the AcBiCd₂O₆(0001) surface (R3) was studied in ML-r2SCAN meta-GGA, where its surface energy σ equals 0.74 J/m².

Within ML-r2SCAN meta-GGA, the Ni₂SnO₄(001) surface (Imma) is found to have a surface energy σ of 1.39 J/m².

Within ML-r2SCAN meta-GGA, the CrFe₄SiC₂(105) surface (I4/mcm) is found to have a surface energy σ of 1.99 J/m².

the Ti₅PdSi₂(110) surface (I4/mcm) was studied in ML-r2SCAN meta-GGA, where its surface energy σ equals 2.10 J/m².